Estimates from a network trained on simulations for real and hypothetical materials:

Calculations on the (20-1) surface of Mg2TaPd8 (space group C2/m) with ML-BEEF-vdW, on RPBE's structures yield an adsorption energy ΔE_H calculated with the BEEF-vdW functional of -0.37 eV.

Calculations on the (001) surface of Mg2IrO4 (space group I4/mmm) with ML-RPBE yield an O adsorption energy (RPBE) of 2.56 eV.

With an ML model of the study of adsorption in HSE06 (starting from r2SCAN's structures), we obtain for orthorhombic Hf2Zr11Si4Ir3C3 (112) (space group Cmcm, orthorhombic) an adsorption energy E_ads of CO calculated with the HSE06 hybrid functional of -2.93 eV.

Calculations on monoclinic Ni2Ga (001) (space group P2/m, monoclinic) with ML-DFT (r2SCAN) yield an O adsorption energy (r2SCAN) of 0.32 eV.

Calculations on cubic PtZn7 (331) (space group Fm-3m, cubic) with ML-RPBE yield a H adsorption energy (RPBE) of 0.06 eV.

Calculations on rhombohedral Ti5Zn2C3 (10-11) (space group R-3m, rhombohedral) with ML-RPBE yield a H adsorption energy (RPBE) of -0.89 eV.

Calculations on cubic Pd8C (311) (space group Fm-3m, cubic) with an ML model of the study of adsorption in HSE06 (starting from r2SCAN's structures) yield an E_ads(H) from HSE06 of -0.77 eV.

With an ML model of the study of adsorption in HSE06+D4 (starting from r2SCAN's structures), we obtain for the (010) surface of CsPrSnO3 (space group C2/m) an energy of adsorption of CO from the D4-corrected HSE06 hybrid functional of -0.58 eV.

With ML-RPBE, we obtain for tetragonal ThTiN2 (110) (space group P4/mmm, tetragonal) a ΔE_ads(CO) at the RPBE level of -1.28 eV.

Calculations on monoclinic RuNbTe (10-2) (space group P21/c, monoclinic) with an ML model of the study of adsorption in HSE06+D4 (starting from r2SCAN+rVV10's structures) yield an energy of adsorption of CO from the D4-corrected HSE06 hybrid functional of -2.24 eV.

Calculations on orthorhombic Ca3HfTa12Se25 (013) (space group Pmm2, orthorhombic) with ML-DFT (r2SCAN) yield an O adsorption energy (r2SCAN) of -1.68 eV.

Calculations on trigonal Ir2Pt (01-13) (space group P-3m1, trigonal) with an ML model of the study of adsorption in HSE06+D4 (starting from r2SCAN's structures) yield an energy of adsorption of CO from the D4-corrected HSE06 hybrid functional of -2.36 eV.

Calculations on tetragonal IrZn2Al (110) (space group I4/mmm, tetragonal) with ML-DFT (r2SCAN) yield a C adsorption energy (r2SCAN) of 3.32 eV.

With ML-RPBE, we obtain for monoclinic KSbRu6Rh7 (10-2) (space group P21, monoclinic) a H adsorption energy (RPBE) of -0.49 eV.

With ML-RPBE, we obtain for tetragonal ErTaSe (001) (space group P4/nmm, tetragonal) a H adsorption energy (RPBE) of 0.36 eV.

Calculations on the (10-11) surface of YMgZn (space group P-62m) with ML-DFT (r2SCAN) yield a r²SCAN adsorption energy of H2O of -1.07 eV.

Calculations on hexagonal W2N (0001) (space group P63/mmc, hexagonal) with ML-RPBE yield a C adsorption energy (RPBE) of 1.95 eV.

With ML-RPBE, we obtain for orthorhombic Cu2Zn4Al (010) (space group Cmmm, orthorhombic) a ΔE_ads(CO) at the RPBE level of -0.21 eV.

With ML-DFT (r2SCAN), we obtain for tetragonal MnGa8 (101) (space group I4/mmm, tetragonal) an O adsorption energy (r2SCAN) of -0.16 eV.

With ML-DFT (r2SCAN), we obtain for rhombohedral Ru3Ag3Si2 (01-18) (space group R3m, rhombohedral) a S adsorption energy (r2SCAN) of -1.83 eV.

With ML-DFT (r2SCAN), we obtain for the (110) surface of Zr2ON (space group P4/mmm) a H adsorption energy (r2SCAN) of -0.55 eV.

Calculations on tetragonal Sc5IrCu4 (112) (space group P4/mmm, tetragonal) with ML-RPBE yield a N adsorption energy (RPBE) of -1.69 eV.

Calculations on hexagonal MoFe7 (0001) (space group P-6m2, hexagonal) with an ML model of the study of adsorption in HSE06 (starting from r2SCAN's structures) yield an E_ads(O) from HSE06 of -1.25 eV.

Calculations on the (010) surface of Y2Co2Si5Ge (space group Imm2) with ML-DFT (r2SCAN) yield a N adsorption energy (r2SCAN) of -0.99 eV.